crystal & space group & case & functional & remark & (+1/0) level's depth below the conduction band minimum [eV] \\
\hline
hafnium titanate & No. 2 & Hf-site Nb (Nb$_{\mathrm{Hf}}$) & ML-HSE & further charges may be stable & 1.29 \\
scandium carbodiimide & No. 167 & Sc-site Al (Al$_{\mathrm{Sc}}$) & ML-r²SCAN with HSE06 band edges & further charges may be stable & 4.10 \\
AgCu$_{2}$AlGeS$_{5}$ & No. 9 & antisite Cu on the Al sublattice (Cu$_{\mathrm{Al}}$) & ML-r²SCAN with HSE06 band edges & further charges may be stable & 1.86 \\
zirconium titanate & No. 13 & Zr-site Nb (Nb$_{\mathrm{Zr}}$) & ML-r²SCAN with HSE06 band edges & further charges may be stable & 1.32 \\
Y$_{4}$Si$_{2}$O$_{7}$Se$_{3}$ & No. 141 & Y-site Ni (Ni$_{\mathrm{Y}}$) & ML-HSE & further charges may be stable & 3.10 \\
ZrO2 & Pbcn & interstitial O & ML-DD-RSH-CAM & further charges may be stable & 5.00 \\
gallium antimonide & No. 216 & Ga-site Si (Si$_{\mathrm{Ga}}$) & ML-r²SCAN with HSE06 band edges & further charges may be stable & 0.00 \\
scandium(III) oxide & No. 206 & Sc-site Hf (Hf$_{\mathrm{Sc}}$) & ML-HSE & further charges may be stable & 0.51 \\